Predictions of a model fitted to DFT (not simulated directly).

| crystal | space group | method | hydrostatic bulk modulus [GPa] |
|---|---|---|---|
| Al4GaGe3Pd4 | R-3m | ML-r2SCAN | 115 |
| ZnTiRhLa | P-6m2 | ML-r2SCAN | 84 |
| Hf2TiCo4Si4 | R3m | ML-r2SCAN | 184 |
| Bi4Ti4Hf | I4/m | ML-r2SCAN | 49 |
| AuCo2Hf3 | P4/mmm | ML-r2SCAN | 151 |
| AlScZnMgSe5 | R3m | ML-r2SCAN | 61 |
| Ba2MnCd3As4 | Pnma | ML-r2SCAN | 50 |
| CsZn2IrO8 | Cmmm | ML-r2SCAN | 83 |
| PbGeSe2 | P-3m1 | ML-r2SCAN+rVV10 | 44 |
| Sr4Sn3Sb | Pmm2 | ML-r2SCAN | 35 |
| CuNi3ScB | I4/mmm | ML-r2SCAN | 180 |
| Al3Ni9C2 | P-3m1 | ML-r2SCAN | 213 |
| AgPt5Na6 | Cmmm | ML-r2SCAN | 70 |
| In2RuSc8 | Immm | ML-r2SCAN | 72 |
| Sc3Ni8Ga | R3m | ML-r2SCAN | 160 |
| Mn2F7 | C2/c | ML-r2SCAN+U | 21 |
| Ba2H3I | P-3m1 | ML-r2SCAN | 31 |
| InRuNiCr | F-43m | ML-r2SCAN | 171 |
| Mn3NiK2O8 | P4_332 | ML-r2SCAN+U | 88 |
| TiSr2S8O28 | P2_1/c | ML-r2SCAN | 22 |
| Pd6Cu6Ga3In3Ti7Sc5 | Cmcm | ML-r2SCAN | 126 |
| Si2S3 | C2/m | ML-r2SCAN | 11 |
| CoCr3V4P8 | I4mm | ML-r2SCAN | 135 |
| Sn3Li4F10 | Pca2_1 | ML-r2SCAN | 22 |